According to ML-hybrid DFT (HSE06), amorphous Si-La-O-N (cation ratio Si:La = 78:22, N/(N+O) = 0.17) (remark: a learned potential made the glass) has a predicted E_gap (incl. tail states) of 4.75 eV.